Neural-network predictions for possibly hypothetical materials (not calculations).

ML-r2SCAN run on amorphous 89SiO2·11TiO2 (remark: a learned potential made the glass) finished: predicted gap with tail states = 4.07 eV